These calculated values have been blurred a little, so none is exact

| formula | space group | system | functional | remark | result |
|---|---|---|---|---|---|
| theta-alumina | - | complex of an O-site vacancy and an O-site vacancy (V_O–V_O) | approximate HSE06 hybrid DFT | - | binding energy (positive if they attract) (v_O(-1) + v_O(0) → v_O–v_O(-1)) 0.17 eV |
| ordered Hf0.5Zr0.5O2 | Pc | complex of substitutional Sc on the Hf site and substitutional Ga on the Hf site (Sc_Hf–Ga_Hf), compositionally ordered alloy | approximate HSE06 hybrid DFT | Ga_Hf–Sc_Hf(-4) can rearrange into a lower defect; some electrons of Ga_Hf–Sc_Hf(-4) may be the host's own; the host may rearrange around Ga_Hf–Sc_Hf(-4); some electrons of Ga_Hf(-3) may be the host's own; the host may rearrange around Ga_Hf(-3) | binding energy (positive if they attract) (Fermi level at the conduction band's bottom) -0.16 eV |
| silicon-I | - | complex of Se at a substitutional site and Bi at a substitutional site (Se_Si–Bi_Si) | approximate HSE06 hybrid DFT | - | binding energy (positive if they attract) (Bi_Si(0) + Se_Si(0) → Bi_Si–Se_Si(0)) 1.29 eV |
| anatase titanium dioxide | I41/amd | complex of substitutional Y on the Ti site and substitutional Mg on the Ti site (Y_Ti–Mg_Ti) | approximate HSE06 hybrid DFT | - | binding energy (positive if they attract) (Mg_Ti(0) + Y_Ti(-1) → Mg_Ti–Y_Ti(-1)) 0.67 eV |